Approximate values: calculated results with some random noise added.

The approximate HSE06 hybrid DFT value of the segregation energy (from the interior of Si) for Cu as an interstitial at the interface of Si0.5Ge0.5 on Si(111) (1.95×10¹⁴ per cm²) (remark: another sort of site lies lower; the alloy is an ordered stand-in) is about -0.03 eV.
Estimated conduction offset (film less substrate) for GaP (110)/SnO₂ (110) (approximate r²SCAN+rVV10 with HSE06 band edges): 2.0 eV.
In the case of Cuᵢ in monoclinic hafnium(IV) oxide, the transition level above valence band (+1/-1) from approximate HSE06 hybrid DFT is 4.77 eV.
Next is Ge on (111) Si with Se substitution for either Ge or Si at the interface (1.95×10¹⁴ atoms/cm²), where approximate HSE06 hybrid DFT puts the segregation energy (from the interior of Si) at about 0.00 eV.
If approximate r2SCAN meta-GGA is used for the Si₀.₅Ge₀.₅/Ge(001) heterojunction with an interfacial Ge or Si atom replaced by Sb (1.55×10¹⁴ atoms/cm²) (remark: the alloy is an ordered stand-in), the resulting energy relative to the main interface site (in place of Ge, in the first atomic layer of Ge) is about 0.1 eV.
Estimated segregation energy (from the interior of Al0.5Ga0.5As) for an interstitial copper atom at the interface of Al₀.₅Ga₀.₅As grown on (001)-oriented GaAs (0.78×10¹⁴ atoms/cm²) (approximate r2SCAN meta-GGA): 0.03 eV.
Applied to In₄Sn₃O₁₂ (001)/rhombohedral InSe (0001), approximate r²SCAN+rVV10 with HSE06 band edges gives the conduction offset (film less substrate) as about -0.60 eV.
Based on approximate r2SCAN meta-GGA, the upper bound on the migration barrier (in all three dimensions) for migration of the He interstitial in θ-aluminum(III) oxide (q=0) is estimated at 2.24 eV.
